Predictions of a model fitted to DFT for materials that may not exist.

| compound | space group | functional | remark | maximum zone-center phonon frequency (no LO-TO splitting) [cm^-1] |
|---|---|---|---|---|
| Ba2Au2Ge | C2/m | ML-DFT-r2SCAN | without LO-TO splitting | 174 |